ML estimates

ML-r2SCAN+rVV10 run on NbSb₂(001) deposited on Cu₂GeTe₃(010) (remark: this method failed a lab check) finished: work of separation = 1.69 J/m2
ML-PBEsol run on N2B3 (space group C2/m) finished: estimated bandgap = 0.00 eV
ML-r2SCAN run on tetragonal Ti₄RuGa₃ (space group P4/mmm) finished: plasma frequency ωp = 2.75 eV
ML-r2SCAN run on Gd on InP(110) finished: interfacial energy γ = -3.69 J/m2